# Output of a DFT surrogate (not calculations)

According to ML-r²SCAN, Th(TeO4)(OH)2 (Pnma) has a formation energy of -1.93 eV/atom.
At the ML-r²SCAN level, Pt1 Sc2 Si1 (Cmcm) shows a formation energy of -1.09 eV/atom.
At the ML-r2SCANh level, Ag4 As8 Cu4 Ga1 Sr7 (P-3m1) shows a formation energy of -0.87 eV/atom.
According to ML-r2SCAN+U, Cu9 La2 O25 Sn2 W3 (P3m1) has a formation energy of -1.74 eV/atom.